Machine-learning estimates, not calculations

1. fcc Co (111) on a Nb5Se4 (110) substrate: ML-r²SCAN+rVV10 ideal work of separation (W_sep) 2.25 J/m^2
2. Zr (0001) on a NbB2 (0001) substrate: ML-r²SCAN+rVV10 ideal work of separation (W_sep) 7.63 J/m^2
3. In (101) bonded to LaGaO3 (010) (orthorhombic perovskite type): ML-r²SCAN+rVV10 (remark: this method failed a lab check: a work of adhesion's change between two substrates) separation work 1.59 J/m^2
4. TaNi2 (001) on a Pb3O4 (100) substrate: ML-r²SCAN+rVV10 (remark: this method failed a lab check: work of separation) ideal work of separation (W_sep) 2.79 J/m^2